These calculated values have been blurred a little, so none is exact

Task: estimate the approximate HSE06 result for the C-F pair (C_O–F_O) in hafnia [No. 29].
Answer: E_bind (positive if bound) for C_O (q = -2) + F_O (q = -1) → (C_O-F_O) (q = -3) 0.02 eV

Task: estimate the approximate HSE06 result for S on O's site next to interstitial Ga in β-Ga2O3 [C2/m] (remark: S_O–Ga_i(+3) may not be converged).
Answer: E_bind (positive if bound) for S_O (q = 0) + Ga_i (q = +3) → (S_O-Ga_i) (q = +3) 0.42 eV

Task: estimate the approximate HSE06 result for the Hf-N pair (Hf_Si–N_O) in α-quartz silica.
Answer: E_bind (positive if bound) for E_F at midgap -0.49 eV

Q: What does approximate HSE06 give for N on O's site next to interstitial Cu in α-Al2O3 [R-3c] (remark: N_O–Cu_i(+5) may not be converged)?
A: The trap level E_t − E_v (+5/+3) is 0.08 eV.

Task: estimate the approximate HSE06 result for a Sn-vacancy complex (Sn_Si–V_Si) in diamond cubic silicon [No. 227].
Answer: E_bind (positive if bound) for Sn_Si (q = 0) + V_Si (q = +1) → (Sn_Si-V_Si) (q = +1) 0.75 eV

Task: estimate the approximate HSE06 result for Cr migration by the interstitial mechanism in InGaZnO4 [P2/m] (ordered crystalline, charge +3, unpaired electrons: 3) (remark: r2SCAN's barrier changed by +0.41 eV from the smaller supercell to the larger, so it may not be converged in the cell's size).
Answer: E_mig along [0 1 0] 1.14 eV

Task: estimate the approximate r²SCAN result for Sb_i diffusion in ordered zinc blende Si0.5Ge0.5 (-1 charge state).
Answer: migration barrier within the (1 -1 -1) plane 1.14 eV

Task: estimate the approximate r²SCAN result for vacancy-mediated Y diffusion on the Zr sublattice in tetragonal zirconium dioxide (-5 charge state) (remark: r2SCAN's barrier changed by -0.88 eV from the smaller supercell to the larger, so it may not be converged in the cell's size; The guest and the vacancy have formal charges of one sign, so they may repel, and be kept together only by the definition; With this defect the whole of the smaller supercell can distort from the tetragonal structure, and fall in r2SCAN by 0.9 eV; The lowest form's or the saddle's largest moves, in the smaller cell and then in HSE06, add up to over 0.8 Å, so HSE06's value is less sure).
Answer: migration barrier within the (0 0 1) plane 3.24 eV

Task: estimate the approximate HSE06 result for the Zn-Zn pair (Zn_Ga–Zn_Ga) in zinc blende gallium arsenide.
Answer: E_bind (positive if bound) for Zn_Ga (q = -1) + Zn_Ga (q = -1) + h⁺ → (Zn_Ga-Zn_Ga) (q = -1) -0.13 eV

Task: estimate the approximate HSE06 result for S on N's site next to a vacancy of Ga in wurtzite GaN [P63mc] (remark: S_N–v_Ga can rearrange into a lower defect).
Answer: trap level E_t − E_v (-1/-2) 2.12 eV

Q: What does approximate HSE06 give for a vacancy of Si next to interstitial H in 4H-SiC [P63mc] (remark: v_Si–H_i(+1) can rearrange into a lower defect; v_Si–H_i can rearrange into a lower defect; at or just beyond a band edge in HSE06)?
A: The trap depth E_c − E_t (+1/0) is 3 eV.

Q: What does approximate HSE06 give for Hf on Al's site next to Mg on Al's site in wurtzite AlN [P63mc]?
A: The trap level E_t − E_v (0/-1) is 5.42 eV.